Approximate values from a learned model for real and hypothetical materials (not simulated directly):

* BaSrCo10 (space group Pmmm): ML-r2SCAN plasma energy ħω_p 3.57 eV